Approximate values from a learned model for possibly hypothetical materials (not calculations)

1. Dy-Zn compound DyZn3 (space group P63/mmc): ML-r²SCAN (remark: without LO-TO splitting) highest zone-center phonon 187 cm⁻¹
2. NH4TiPO4·H2O (space group Pmn21): ML-r²SCAN+U+rVV10 (remark: without LO-TO splitting) highest zone-center phonon 3554 cm⁻¹
3. RbNa3P4O12·4H2O (space group Imm2): ML-r²SCAN (remark: without LO-TO splitting) highest zone-center phonon 3679 cm⁻¹
4. Sr14CoNiO16 (strontium cobalt nickel oxide) (space group P4/mmm): ML-r²SCAN+U (remark: without LO-TO splitting) highest zone-center phonon 488 cm⁻¹
5. K8CaMg3F16 (potassium calcium magnesium fluoride) (space group P31m): ML-r²SCAN+U (remark: without LO-TO splitting) highest zone-center phonon 517 cm⁻¹
6. HfZnTeO6 (space group P-31c): ML-r²SCAN (remark: without LO-TO splitting) highest zone-center phonon 715 cm⁻¹
7. K6Si2Se3S3 (space group P21): ML-r²SCAN+rVV10 (remark: without LO-TO splitting) highest zone-center phonon 576 cm⁻¹
8. tungsten dioxydifluoride (space group Cmcm): ML-r²SCAN+rVV10 (remark: without LO-TO splitting) highest zone-center phonon 1006 cm⁻¹
9. BaK2Si2O6 (space group P21): ML-r²SCAN (remark: without LO-TO splitting) highest zone-center phonon 1049 cm⁻¹
10. Sc3YCa4Sb4O20 (space group C2/c): ML-r²SCAN (remark: without LO-TO splitting) highest zone-center phonon 769 cm⁻¹
11. DyCrWO6 (dysprosium chromium tungsten oxide) (space group P-31c): ML-r²SCAN+U (remark: without LO-TO splitting) highest zone-center phonon 823 cm⁻¹
12. Cs4K4Bi2BSbO10 (space group P-1): ML-r²SCAN (remark: without LO-TO splitting) highest zone-center phonon 1108 cm⁻¹